ML-r²SCAN+U+rVV10 predicts that the Mn3Fe23O36(001) surface [P-1] has an ionisation energy of 5.1 eV.